Estimates for ideal, clean interfaces

estimated r²SCAN+rVV10 gives P-3m1 Ta2C(10-10) on Fddd Ag2SO4(111) (remark: this method failed a lab check: work of separation) a work of separation per unit area of 3.02 J/m².
estimated r²SCAN+rVV10 predicts that HfSi(001) on RbTbSe₂(0001) (remark: this method failed a lab check: work of separation) has a work of separation per unit area of 0.31 J/m².
estimated r²SCAN+rVV10 predicts that CoAl(110) bonded to NaCl(001) (rock salt type) (remark: this method failed a lab check: a work of adhesion's change between two substrates) has an interface separation energy of 0.32 J/m².
estimated r²SCAN+rVV10 predicts that Ca(111) bonded to ZrO₂(1̄11) (baddeleyite structure) (remark: this method failed a lab check: a work of adhesion's change between two substrates) has an interface separation energy of 1.31 J/m².